Estimates, from a fitted model

For each compound: ML-estimated energy gap [eV]; ML-estimated ΔH_f [eV atom⁻¹]; ML-estimated bulk modulus [GPa]; ML-estimated thermal conductivity [W/mK]
SnSmRbS4 | 2.54 -1.5 26 1.04
Ti2Cd3O5Cl4 | 3.44 -2.1 49 1.78
Y0.199Bi0.597Sc0.199Eu0.005PO4 | 4.38 -2.5 75 1.67
Cu1.48Ag0.52ZnSnS4 | 1.49 -0.56 67 1.87
Na2Cd3(SiS4)2 | 3.21 -1.0 35 1.14
Mn4As6N12S | 2.54 -0.03 100 9.2
CoAgSe2 | 0.42 -0.29 73 4.44
Ir0.3Co0.7P2 [P21/c] | 0.46 -0.57 190 21.1